These calculated values have been blurred a little, so none is exact

Hf0.5Zr0.5O2 in hafnia's polar orthorhombic form, with Hf and Zr in alternate (001) planes, F on O's site | approximate HSE06 | E_C − ε(0/-1): 0.04 eV